# Surrogate-model predictions for materials that may not exist (not simulated directly)

Zn3In4Co29Ir6 (space group Pmm2), (111) surface | ML-r2SCAN | E_surf 1.94 J/m²
PtBi2S (space group C2/c), (001) surface | ML-r2SCAN | vacuum work function 4.22 eV
rhombohedral Sb (space group R3̄m, #166), dilute Mo impurity | ML-r2SCAN+rVV10 | E_sol relative to the pure solute element 2.26 eV
monoclinic TlAgGe₂O₆ (space group C2/c, #15) | ML-r2SCAN | valence-band hole effective mass 7.0 m_0
ScSe2 (space group C2/m), Cl on Se's site | ML-r2SCAN with HSE06 band edges (remark: further charges may be stable) | (+1/0) level relative to the valence band maximum 0.88 eV
monoclinic Li₄(Se₂)₉ (space group P2₁/c, #14) | ML-r2SCAN | valence-band hole effective mass 1.72 m_0
CoTiMoO6 (space group P42nm) | ML-r2SCAN+U | effective mass of electrons 2.31 m_0
trigonal Hf₂C (space group P3̄m1, #164), vacancy-mediated Hf self-diffusion, path: the easiest | ML-r2SCAN on a learned potential's paths | migration energy 2.49 eV
PdAlS2 (space group Pm) | ML-r2SCAN+rVV10 | estimated bandgap 0.00 eV
amorphous Sn₀.₅₅Hf₀.₃₁Ta₀.₁₄O₂.₀₇ | ML-r2SCAN+rVV10 (remark: a learned potential made the glass) | energy of formation ΔE_f -2.53 eV/atom
Pb(111)–FeSi-type RhSi(110) interface | ML-r2SCAN+rVV10 (remark: this method failed a lab check) | work of separation 1.35 J/m²
triclinic K₂B₃N₄H (space group P1, #1), S on the N site | ML-HSE06 (remark: further charges may be stable) | (+1/0) level relative to the valence band maximum 2.90 eV